Machine-learning estimates, not calculations

We ran ML-predicted r2SCAN+rVV10 on Fd-3m MgCu2(111) covered by Pm-3m ScPd3(111) and found that its W_sep is 3.4 J m⁻². We ran ML-predicted r2SCAN+rVV10 on Cmcm V2B3(010) on I-43m Li3NbO4(100) (remark: this method failed a lab check: work of separation) and found that its W_sep is 3.4 J m⁻². When P63/mmc Ru(10-10) on Fm-3m CaO(100) is calculated with ML-predicted r2SCAN+rVV10 (remark: this method failed a lab check: work of separation), the W_sep is 1.2 J m⁻². When C2/c Y2MoO6(100) covered by Fd-3m HfMo2(100) is calculated with ML-predicted r2SCAN+rVV10 (remark: this method failed a lab check: work of separation), the W_sep is 3.4 J m⁻². When P63/mmc Ti2AlC(0001) covered by Pm-3m PdCu3(111) is calculated with ML-predicted r2SCAN+rVV10, the W_sep is 4.4 J m⁻². We ran ML-predicted r2SCAN+rVV10 on Fm-3m Rb2Te(110) covered by R-3c IrF3(10-14) and found that its W_sep is 1.8 J m⁻². When P63/mmc TiSe(10-10) on Pnma TiB(101) is calculated with ML-predicted r2SCAN+rVV10, the W_sep is 2.4 J m⁻². We ran ML-predicted r2SCAN+rVV10 on Pm-3m BaZrO3(100) covered by Fm-3m YSe(100) (remark: this method failed a lab check: work of separation) and found that its W_sep is 1.3 J m⁻². We ran ML-predicted r2SCAN+rVV10 on P63/mmc NbSe2(0001) covered by Im-3m Ir3Ge7(100) and found that its W_sep is 1 J m⁻². We ran ML-predicted r2SCAN+rVV10 on Pnma LaBO3(101) covered by Pm-3m K3AuO(100) and found that its W_sep is 0.7 J m⁻². When Fm-3m K2Pt(111) covered by P63/mmc Ti2AlC(0001) is calculated with ML-predicted r2SCAN+rVV10 (remark: this method failed a lab check: work of separation), the W_sep is 2.1 J m⁻². We ran ML-predicted r2SCAN+rVV10 on Fm-3m PtSn2(111) covered by Fm-3m Au(111) and found that its W_sep is 1.7 J m⁻². We ran ML-predicted r2SCAN+rVV10 on Pm-3m TbHg(111) on Pnnm OsAs2(101) (remark: this method failed a lab check: work of separation) and found that its W_sep is 2.8 J m⁻². We ran ML-predicted r2SCAN+rVV10 on P63/mmc Ti2AlN(10-10) covered by Pm-3m LuPd(110) and found that its W_sep is 1.9 J m⁻². When P63/mcm Y5Ge3(10-10) on F-43m TaRuSb(110) is calculated with ML-predicted r2SCAN+rVV10 (remark: this method failed a lab check: work of separation), the W_sep is 2.8 J m⁻². When Fm-3m KI(110) covered by Fm-3m Al(110) is calculated with ML-predicted r2SCAN+rVV10 (remark: this method failed a lab check: work of separation), the W_sep is 0.3 J m⁻². When Fm-3m YSb(100) on Pm-3m Sr3SnO(110) is calculated with ML-predicted r2SCAN+rVV10, the W_sep is 0.6 J m⁻². We ran ML-predicted r2SCAN+rVV10 on P-31m Ta2N(10-10) on I4/mcm Ba3SiO5(001) (remark: this method failed a lab check: work of separation) and found that its W_sep is 1.7 J m⁻². When Pnma ZrPtGe(001) covered by Fm-3m VN(100) is calculated with ML-predicted r2SCAN+rVV10, the W_sep is 1.7 J m⁻². We ran ML-predicted r2SCAN+rVV10 on Imma MgB7(011) on P42/mnm MgH2(110) and found that its W_sep is 2 J m⁻². When P42/n Nb3Si(100) covered by I4/mmm TiAl3(112) is calculated with ML-predicted r2SCAN+rVV10, the W_sep is 3.7 J m⁻². When I-42d AgAlS2(110) covered by Im-3m W(100) is calculated with ML-predicted r2SCAN+rVV10 (remark: this method failed a lab check: work of separation), the W_sep is 2.7 J m⁻². We ran ML-predicted r2SCAN+rVV10 on P21/c La2SiO5(100) covered by R-3m Ca2AsI(0001) and found that its W_sep is 0.3 J m⁻². When Fm-3m Ag(110) covered by R-3m PtCoO2(0001) is calculated with ML-predicted r2SCAN+rVV10, the W_sep is 3.3 J m⁻².